However they are worded, all statements below give machine-learned estimates of the named method's results, not calculations or measurements. Some random noise has been added.

This section concerns CuAl2-type Ta2Si(101) coated with Sb(0001), with 1.3e15 atoms/cm² of S at the boundary (remark: this method has passed no lab check, and failed one on pairs that react), whose relaxed separation work (lower of the values for leaving the impurity on the film or on the substrate) in ML-estimated r2SCAN+rVV10 is 0.6 J/m².
Using ML-estimated HSE06, we find that the interstitial trapping energy (energy before capture minus energy after, neutral charge states throughout) for germanium containing an extra Ag atom between lattice sites attached to the vacancy-centred Mg2V cluster is about 2.4 eV.
Within the ML-estimated r2SCAN approximation, the energy of segregation (dopant at the optimal interface site minus dopant in the semiconductor) for an interstitial Fe atom at the Si(001) face beneath a layer of amorphous Al2Ti2O7 (remark: an idealized interface; a learned potential made the glass) takes the value 0.2 eV.
Checked the ML-estimated HSE06 neutral complex binding energy for one Nb atom in an interstitial position with a single Ti interstitial as its nearest neighbour in Sc2O3 and got 1.1 eV.
The work of separation that ML-estimated r2SCAN assigns to Sn(100) deposited over Mg at a dose of 1.0e15 cm^-2 on VC(110) (rock salt structure) (remark: not checked against measurements) is 1.2 J/m2.
The ML-estimated r2SCAN work of separation after relaxation for an interface holding B at 12.5 atoms per nm² between Ag(111) and pseudobrookite-type Ta3N5(110) (remark: not checked against measurements) is about 1.24 J/m2.
ML-estimated HSE06 puts the defect-pair binding energy (all species neutral, positive for attraction) for an interstitial Zn atom and the F_i defect on neighbouring sites in zinc-blende BAs at 1.6 eV.
Using ML-estimated HSE06, we find that the association energy (energy released on pairing, with all species neutral) for a defect pair in SiGe (F-43m) with substitutional Mn on the Ge site next to an extra Fe atom between lattice sites is 1.51 eV.
